Compound & Space group & Method & Interband ε2 (0.5 eV) \\
\hline
LaPd5Zn3 & Cmcm & ML-r²SCAN & 78 \\
Y4Po3 & I-43d & ML-r2SCAN+rVV10 & 60 \\
AcSi6Rh2 & I4mm & ML-r²SCAN & 63 \\
La2Zn7Cu8Pd & P2/m & ML-r²SCAN & 136 \\